Estimates, from a fitted model

# ML-estimated lattice constant a [ångströms]; ML-estimated volume per atom [Å³]; ML-estimated linear thermal expansion coefficient [ppm/K]
Fe0.94Co0.06Se [P4/nmm, No. 129] is 3.822 19.3 16.5
F6GeNi [R-3, No. 148] is 5.006 11.8 19.8
DyHgPd [P-62m, No. 189] is 7.39 21 15.3
KNdO2 [R-3m] is 3.604 17.6 13.8
pyrochlore Gd2Mn2O7 is 9.70 11.3 7.7
Rb1.2K1.8Ta2Cl9 [P63/mmc, No. 194] is 8.32 27 29.7
Ca2F2O3Si [I4, No. 79] is 7.51 12.5 13.3
BaBe13 [Fm-3c, No. 226] is 10.01 10.9 9.1
Cs3Bi1.45Sb0.55Br9 [P-3m1] is 8.83 39 35.1
Yb9Mg38 [P63/mmc] is 7.90 27 20.9
ErCuSn [P63mc] is 4.528 21 13.4
Cs2ZnFe(CN)6 [Fm-3m] is 9.69 18.1 12.6
AgAs2Ho [P4/nmm, No. 129] is 3.978 20 14.3
Yb1.8Ho1.2Ni0.5SiS7 [P63, No. 173] is 10.07 20 10.2
Ba0.91Sr0.09TiO3 [P4mm, No. 99] is 3.959 12.8 9.9
FeO6Pb2Te [I4/m, No. 87] is 5.709 13.1 9.4